None of the values below was calculated or measured; each is a machine-learned estimate of what the named method would yield. Some random noise has been added.

We consider the nearest-neighbour configuration of a substitutional In atom and Li on a host lattice site in silicon, for which the ML-HSE06 pair dissociation energy (energy needed to split the neutral pair into isolated neutral defects) is 1.7 eV.
Checked the ML-HSE06 pair binding energy (neutral charge states, negative if unbound) for the first-neighbour pair formed by C occupying one Si site and Pt at a site normally held by Si in Si (Fd-3m) and got about 0.19 eV.
Applied to the 1NN complex of the Sb-on-Ge substitution with an interstitial B atom in germanium (remark: all defects neutral), ML-HSE06 gives the pairwise binding energy as 0.6 eV.
For a system consisting of one N atom in an interstitial position and the Cl-on-Ge substitution in adjacent positions in the Ge (Fd-3m) lattice, the ML-HSE06 pair binding strength (energy by which the neutral pair lies below its separate neutral constituents) is 2.1 eV.
This section concerns Si containing substitutional Pd and B at a site normally held by Si as nearest neighbours (remark: all defects neutral), whose defect-pair binding energy in ML-HSE06 is 0.2 eV.
